Machine-learning estimates for known or invented materials (not simulated directly).

Task: estimate the ML model of a dielectric-dependent hybrid+SOC result for an AgTaO₃/KNbO₃ heterostructure (substrate: Ca₀.₅Pb₀.₅Sn₀.₅Ti₀.₅O₃(001)) (remark: this method failed a lab check).
Answer: hole barrier from the first layer into the second 0.5 eV

Q: What does an ML model of a dielectric-dependent hybrid+SOC give for Ca0.5Pb0.5SnO3/KTaO3 on LaAlO3(001) (remark: this method failed a lab check)?
A: The hole barrier from the first layer into the second is 1.2 eV.

Q: What does an ML model of a dielectric-dependent hybrid+SOC give for a Ba₀.₅Sr₀.₅HfO₃/LaScO₃ heterostructure (substrate: SrTiO₃(001)) (remark: this method failed a lab check)?
A: The hole barrier from the first layer into the second is -0.5 eV.

Task: estimate the ML model of a dielectric-dependent hybrid+SOC result for a PbZr₀.₇₅Ti₀.₂₅O₃/SrZr₀.₇₅Ti₀.₂₅O₃ heterostructure (substrate: PbHfO₃(001)) (remark: this method failed a lab check).
Answer: hole barrier from the first layer into the second 1.1 eV

Q: What does an ML model of a dielectric-dependent hybrid+SOC give for β-Al1.5In0.5O3/β-Al0.25In0.25Ga1.5O3 on β-Ga2O3(−201) (remark: this method failed a lab check)?
A: The hole barrier from the first layer into the second is -0.2 eV.

Q: What does an ML model of a dielectric-dependent hybrid+SOC give for K0.5Na0.5NbO3/LaSc0.5Lu0.5O3 on SrTiO3(001) (remark: this method failed a lab check)?
A: The hole barrier from the first layer into the second is -0.5 eV.

Task: estimate the ML model of a dielectric-dependent hybrid+SOC result for a SrGeO₃/YInO₃ heterostructure (substrate: BaSnO₃(001)) (remark: this method failed a lab check).
Answer: hole barrier from the first layer into the second 0.2 eV

Task: estimate the ML model of a dielectric-dependent hybrid+SOC result for CaSn0.5Ti0.5O3/Ba0.5Pb0.5Sn0.5Ti0.5O3 on PbSnO3(001) (remark: this method failed a lab check).
Answer: hole barrier from the first layer into the second -0.7 eV